Approximate values: calculated results with some random noise added.

Checked the approximate HSE06 hybrid DFT (0/−1) level's depth below the conduction band minimum for the Al<sub>Hf</sub>–F<sub>O</sub> pair in monoclinic ordered Hf<sub>0.5</sub>Zr<sub>0.5</sub>O<sub>2</sub> (Pc, ordered alloy structure) and got 0.40 eV.
Result for a substitutional antimony impurity at the a-Ti<sub>0.50</sub>(Si,Ge)0.50-on-Si<sub>0.5</sub>Ge<sub>0.5</sub> contact (sample 11, atomic plane 1, Si site 2, first shell of 2 Ge and 2 Si), approximate r2SCAN (VASP, relaxed, k points: 4, spin orbit: False) level, Φ<sub>Bn</sub> shift: -0.43 eV.
Modelling the junction between SrZr<sub>0.25</sub>Sn<sub>0.75</sub>O<sub>3</sub> and LaGa<sub>0.25</sub>Sc<sub>0.75</sub>O<sub>3</sub> (substrate: LaGa<sub>0.25</sub>Sc<sub>0.75</sub>O<sub>3</sub>(001)) with approximate dielectric-dependent hybrid + spin-orbit coupling, one finds that the ΔE<sub>v</sub> (SrZr<sub>0.25</sub>Sn<sub>0.75</sub>O<sub>3</sub> relative to LaGa<sub>0.25</sub>Sc<sub>0.75</sub>O<sub>3</sub>) is about -0.71 eV.
In approximate r2SCAN+rVV10 with HSE06 band edges, the electron injection barrier associated with cubic Bi<sub>4</sub>Si<sub>3</sub>O<sub>12</sub>(110) covered by TaN(10-10) [P-6m2] (remark: this method failed a lab check: a barrier's change between two metals on one substrate) is about 1.9 eV.
Approximate r2SCAN meta-GGA puts the energy difference, interstitial in the Ge interior minus principal interface site for Cl in an interfacial interstitial site of the Ge-on-Si<sub>0.25</sub>Ge<sub>0.75</sub>(001) heterostructure (at a coverage of 1.59 × 10¹⁴ atoms cm⁻²) (remark: another sort of site lies lower; the alloy is an ordered stand-in) at about 0.16 eV.
When HfB<sub>2</sub> on top of AlGaAs<sub>2</sub>(110) (remark: this method failed a lab check: a barrier's change between two contacts on one III–V crystal; this method failed a lab check: a barrier's change between two nitrides or other such compounds on Si or Ge) is treated with approximate r2SCAN with HSE06 band edges, the hole injection barrier is 1.2 eV.
Within the approximate HSE06 hybrid DFT approximation, the segregation energy E<sub>seg</sub> from the In<sub>0.5</sub>Ga<sub>0.5</sub>P interior for Bi incorporated on the P sublattice at the In<sub>0.5</sub>Al<sub>0.5</sub>P-on-In<sub>0.5</sub>Ga<sub>0.5</sub>P(001) interface (at a coverage of 1.55 × 10¹⁴ atoms cm⁻²) takes the value about 0.1 eV.
The approximate r2SCAN+rVV10 with HSE06 band edges ΔE<sub>v</sub> (BiITe relative to ZrSe<sub>2</sub>) for a vertical ZrSe<sub>2</sub>/BiITe heterostructure of monolayers (remark: this method failed a lab check: barrier for holes) is 0.78 eV.
For Y on Hf's site next to interstitial Li in monoclinic HfO2 (P21/c) (remark: some electrons of Y_Hf–Li_i(-2) may be the host's own; some electrons of Li_i(-1) may be the host's own), we find the approximate PBE0 pair binding energy (positive means attraction) for Y<sub>Hf</sub><sup>-1</sup> + Li<sub>i</sub><sup>-1</sup> → (Y<sub>Hf</sub>-Li<sub>i</sub>)<sup>-2</sup> to be 0.12 eV.
